Estimates, from a fitted model

For each compound: ML-estimated shear modulus μ [GPa]; ML-estimated thermal conductivity [W/m·K]
Al0.68Si0.12Cu6.32W0.88 = 61, 23
K2CdAl = 4.58, 21
Cu2TiO4 = 52, 3.5
KYHgSe3 = 17.0, 0.8
Ba0.92Ni4Sb7.3Ge4.7 = 44.6, 12
ScTaCo2As2 (space group Pmn21) = 89, 5.1
Sb0.08Nb0.92CoO4 = 80, 3.7
Ba0.92Ni4Sb10.25Sn1.75 = 42.5, 11
Cr2C = 136, 10
Rb0.15Cs0.85I = 6.9, 0.73
Mn0.43Mg0.57TiO3 = 79, 3.3
ErSi3Se = 50, 10
Ti0.9Zr0.1B2 = 254, 100
Lu0.6Zr0.4Mo2 = 59, 33
PtYb8Ge13 = 38.8, 6.3
Mg2Si0.44Sn0.55Sb0.0001Bi0.0099 (space group Fm-3m) = 39.0, 3.7